Machine-learning estimates (not calculations).

compound & space group & case & functional & ionization energy [eV] \\
\hline
CFeSi$_4$ & Pbam & (211) surface plane, from the bulk band edges & ML-DFT-r2SCAN & 5.0 \\
Ca$_2$Mn$_2$SnO$_8$ & C2/m & (100) surface plane, from the bulk band edges & ML-r2SCAN+U & 3.5 \\
Mg$_2$HgBeSe$_4$ & I$\bar{4}$2m & (102) surface plane, from the bulk band edges & ML-DFT-HSE06 & 6.5 \\
K$_2$NaPuO$_5$ & Immm & (103) surface plane, from the bulk band edges & ML-DFT-r2SCAN & 5.0 \\
Ra3SbN & P63/mmc & (10-10) surface, from the bulk band edges & ML-DFT-HSE06 & 3.3 \\
SiUTe$_3$ & Pnma & (031) surface plane, from the bulk band edges & ML-r2SCAN+rVV10 & 4.9 \\
K$_2$In$_2$V$_2$P$_4$O$_{16}$(OH)$_2$ & P$\bar{1}$ & (120) surface plane, from the bulk band edges & ML-DFT-HSE06 & 7.0 \\
Ga$_2$GeO$_4$ & C2/m & (10$\bar{2}$) surface plane, from the bulk band edges & ML-DFT-r2SCAN & 5.7 \\